A fitted model's guesses for possibly hypothetical materials (not calculations).

Nb1 Si2 Ta2 [P4/mbm]; ML-r2SCAN meta-GGA; transverse sound velocity 3.40 km/s
Ba2ScTaAg3O8 [Pmmm]; ML-r2SCAN meta-GGA; transverse sound velocity 2.76 km/s
Ba2 Ga1 Pt1 [P21/m]; ML-r2SCAN meta-GGA; transverse sound velocity 1.152 km/s
As3 Sn1 Te4 Y8 [P21/m]; ML-r²SCAN+rVV10; transverse sound velocity 2.72 km/s
Hf2 Sr3 Te7 [Pm-3n]; ML-r2SCAN meta-GGA; transverse sound velocity 1.69 km/s
Ag2 Ga1 Mg2 [R-3m]; ML-r2SCAN meta-GGA; transverse sound velocity 2.17 km/s
As1 Pd1 Sm1 [P-31m]; ML-r2SCAN meta-GGA; transverse sound velocity 2.23 km/s
La1 Pt6 Ta1 [R-3m]; ML-r2SCAN meta-GGA; transverse sound velocity 1.95 km/s